Surrogate-model predictions

Formula; Symmetry; System; Functional; Migration barrier [eV]
SiC; P63mc; Li migration by the vacancy mechanism, 4H, on C's site, paired with a vacancy of C, charge +1; surrogate r²SCAN; 4.52